Q: What does ML-r2SCAN+D3 give for amorphous AsSbTeSe (atomic ratio As:Sb:Te:Se = 42:17:26:15) (remark: a learned potential made the glass)?
A: The estimated Eg excluding tail states is 1.15 eV.

Q: What does ML-hybrid DFT (HSE06) give for amorphous Si65Sr18Mg17 oxynitride with 23% N (remark: a learned potential made the glass)?
A: The estimated gap with tail states is 4.46 eV.